Estimates, from a fitted model

For each compound: ML-estimated refractive index n; ML-estimated dielectric constant; ML-estimated Debye temperature [K]; ML-estimated formation enthalpy [eV/atom]
Zr0.9Y0.1O1.893 = 2.20, 30.4, 550, -3.8
CaSi₂Te₇Zr = 3.31, 16.9, 170, -0.69
LaHO2 = 1.91, 18.5, 340, -2.8
K₂MnSnCl₈ = 1.65, 6.6, 180, -1.6
K2Mn2Se3O12 = 1.68, 8.4, 300, -1.4
LaK(SiO3)2 = 1.66, 9.1, 420, -3.3
Ce₃Zn₂Sb₃O₁₄ = 1.99, 15.6, 420, -2.5
Sr₃Fe₂(SiO₄)₃ = 1.85, 10.6, 600, -3.0
KNaSe₀.₁S₀.₉O₄ = 1.47, 6.1, 380, -2.0
NaZnSbF₈ = 1.38, 5.6, 290, -2.6
Nd₃Al₃Bi₂O₁₂ = 2.16, 24.3, 420, -3.0
CsNa₆Er₂CdCl₁₅ = 1.61, 7.0, 210, -2.2
Y₃In₅O₁₂ = 1.98, 12.1, 460, -2.7
Pb0.552Cd0.273Ba0.1312Sr0.0438F2 = 1.69, 20.7, 240, -2.7
GdBiO₃ = 2.28, 26.7, 280, -2.5
Pba2 Co2Te2O7 = 2.13, 12.2, 400, -1.2